Neural-network predictions for known or invented materials:

ML-r²SCAN run on Mg5AlBiTe5 (P-421m) finished: ion-clamped dielectric constant = 6.08
ML-r²SCAN run on Hf3Cr6Si6Pt4 (Cmmm, #65) finished: predicted band gap = 0.00 eV
ML-HSE06 + SOC run on InAs0.6875P0.3125/Cd0.6875Mg0.3125S0.125Se0.875 heterostructure (substrate: In0.5625Al0.4375As(001)) (remark: this method failed a lab check) finished: valence-band offset (InAs0.6875P0.3125 minus Cd0.6875Mg0.3125S0.125Se0.875) = 1.04 eV
ML-r2SCAN with HSE06 band edges run on Ti3Sb deposited on GaN(10-10) (remark: this method failed a lab check) finished: n-SBH = 0.56 eV
ML-r2SCAN+U run on SrBiVO5 (Pbca, #61), neutral vacant O site (Va_O), oxygen chemical potential at its upper limit finished: E_form = 4.06 eV
ML-r2SCAN+U run on Mg(RuO)2(PO4)2 (P-3, #147) (remark: without LO-TO splitting) finished: ω_max(Γ) = 1109 cm^-1
ML-r²SCAN run on Be39AlSiC16N7 (P3m1), (01-11) surface finished: ionization potential (IP) = 3.54 eV
ML-HSE run on Ba2MgN2 (Ibam), (110) surface, from the bulk band edges finished: ionization potential (IP) = 1.84 eV
ML-r²SCAN run on aluminum containing dissolved mercury at 400 kelvin finished: grain boundary segregation free energy = -0.46 eV
ML-r2SCAN+U+rVV10 run on CsYSrMoO6 (P2_1, #4), (101) surface plane finished: ionization potential (IP) = 4.44 eV
ML-r2SCAN with hybrid band edges run on monolayer MoTe2 with a Hf0.5Si0.5O1.45Sb0.36 overlayer (remark: a learned potential made the glass; this method failed a lab check) finished: ΔEc (barrier for electrons) = 1.31 eV
ML-r²SCAN run on Ba6TaGaCu6O13 (R3) finished: enthalpy of formation = -2.13 eV atom⁻¹
ML-r2SCAN+rVV10 with HSE06 band edges run on Fm-3m PbSe(100)/Amm2 KNbO3(010) finished: valence-band offset (PbSe minus KNbO3) = 3.11 eV
ML-HSE run on Li2MnRhO4 (P2/m, #10) finished: enthalpy of formation = -1.73 eV atom⁻¹
ML-r2SCAN+rVV10 run on Li2SrSiS4 (I-42m, #121), temperature: 300 K finished: lattice thermal conductivity without isotope scattering = 4.2 W/mK
ML-r²SCAN run on La2Al4ZnP3Au6 (P4/mmm, #123) finished: intraband plasma frequency = 4.22 eV